Q: What does ML-DFT (r2SCAN) give for tetragonal InPr₂Pt₂ [P4/mbm]?
A: The imaginary part of the dielectric function at 633 nm is 14.0.

Task: estimate the ML-r²SCAN+rVV10 result for rhombohedral AlCu₂Pt [R3m].
Answer: crystal density 11.1 g/cm3

Q: What does ML-DFT (r2SCAN) give for tetragonal As₂NiO₄ [P4₂/mbc]?
A: The density of states effective mass of holes is 4.9 m0.

Task: estimate the ML-HSE06 with spin–orbit coupling result for the junction between In₀.₃₁₂₅Al₀.₆₈₇₅P and Al₀.₁₈₇₅Ga₀.₈₁₂₅As₀.₇₅P₀.₂₅ on GaAs(110).
Answer: estimated E_g(In₀.₃₁₂₅Al₀.₆₈₇₅P) 2.19 eV

Task: estimate the ML-DFT (r2SCAN) result for tetragonal In₄Mn₂RhZn₄ [I4mm].
Answer: Poisson's ratio (μ) 0.303

Task: estimate the ML-DFT (r2SCAN) result for orthorhombic CNiScSi₂Zn₁₀ [Cmm2].
Answer: energy of cohesion 2.78 eV per atom

Task: estimate the ML-DFT (r2SCAN) result for tetragonal As₃Ge₃Os₂₄V₂ [I-42m].
Answer: DOS at the Fermi level (SOC included) 0.68 per eV per atom

Task: estimate the ML-DFT (r2SCAN) result for orthorhombic Pd₂Sn₃Tm₃ [Cmcm].
Answer: total solar absorptance of an opaque surface 48.5 %

Q: What does ML-hybrid DFT (HSE06) give for tetragonal Al₂Br₆Sr [P4₂/m]?
A: The estimated minimum direct band gap is 4.93 eV.

Task: estimate the ML-DFT (r2SCAN) result for trigonal AlCdCoOSr [P3].
Answer: resistivity–mean free path product (ρλ) 46.1 ×10⁻¹⁶ Ω m²

Task: estimate the ML-DFT (r2SCAN) result for monoclinic C₃Ga₃Mn₄Ti₂ [C2/m].
Answer: magnitude of the spin polarization at the Fermi level 0.3 %

Q: What does ML-DFT (r2SCAN) give for Y6NdAs2S3 [C2/m] (remark: 4f levels left out)?
A: The estimated band-gap energy (incl. SOC) is 0.00 eV.

Q: What does ML-DFT (r2SCAN) give for orthorhombic Ga₁₀In₉Mg₅Pb₆ [Cmmm]?
A: The σ_abs/V for a small spherical nanoparticle in water at λ = 700–1350 nm is 1.49 μm²/μm³.

Q: What does ML-r²SCAN with spin–orbit coupling give for tetragonal Mg₅Se₄Te [I4/m]?
A: The linear-in-k valence-band spin-splitting parameter is 0.0000 eV Å.

Task: estimate the ML-DFT (r2SCAN) result for orthorhombic O₄RbSrV [P2₁2₁2₁].
Answer: estimated volumetric deformation potential of the energy gap -0.73 eV

Task: estimate the ML-r²SCAN with HSE06 band edges result for Ba on K's site in KRb2Sb3F18 [P312] (in the growth that favours it most) (remark: further charges may be stable).
Answer: formation energy (charge +1, Fermi level at VBM) -4.41 eV

Task: estimate the ML-DFT (r2SCAN) result for tetragonal In₃Sc₆Ti₄Zr₄ [I4/mmm].
Answer: Young's modulus 107 GPa

Q: What does ML-DFT (r2SCAN) give for hexagonal Cr₂Si₃V₃ [P6₃/mcm]?
A: The magnetic moment per atom is 0.001 μB/atom.

Q: What does ML-DFT (r2SCAN) give for MgIrIn2 [Cmcm]?
A: The interband ε_2 at 1.5 eV is 20.8.

Q: What does ML-DFT (r2SCAN) give for hexagonal Ca₇HgIn₇Mg₁₄ [P6₃/mmc]?
A: The interband ε_2 at 5 eV is 2.68.

Task: estimate the ML-DFT (r2SCAN) result for a (001) slab of monoclinic O₁₃Pb₄Sn₂TeTi [P2₁].
Answer: estimated surface bandgap E_g 2.25 eV

Task: estimate the ML-DFT (r2SCAN) result for trigonal Hf₃In₂N₂ [P-3m1].
Answer: vibrational Helmholtz free energy at 600 K -130 meV per atom

Q: What does ML-DFT (r2SCAN) give for a neutral O vacancy in rhombohedral KLuO₈S₂ [R-3] (O-rich)?
A: The defect formation energy (no ionic relaxation) is 3.65 eV.

Q: What does ML-r²SCAN+rVV10 and r²SCAN give for Mg2ZnCdSe4 [I-42m]?
A: The magnitude of the hydrostatic piezoelectric coefficient d_h is 0.00 pC/N.